{"formula": "Nb4La2N", "sg": "I4_1/amd", "case": "interchange of one La atom and one Nb atom, charge: 0", "xc": "ML-DFT-r2SCAN", "antisite pair formation energy (nearby sites) [eV]": 2.00}
{"formula": "Zn3BN3", "sg": "R3c", "case": "interchange of one N atom and one Zn atom, charge: 0", "xc": "ML-DFT-r2SCAN", "antisite pair formation energy (nearby sites) [eV]": 5.71}
{"formula": "RuZnSn4", "sg": "I4/mcm", "case": "interchange of one Sn atom and one Ru atom, charge: 0", "xc": "ML-DFT-r2SCAN", "antisite pair formation energy (nearby sites) [eV]": 2.82}
{"formula": "NaLi3TiTeSe3", "sg": "Pnma", "case": "interchange of one Te atom and one Ti atom, charge: 0", "xc": "ML-r²SCAN+rVV10", "antisite pair formation energy (nearby sites) [eV]": 3.77}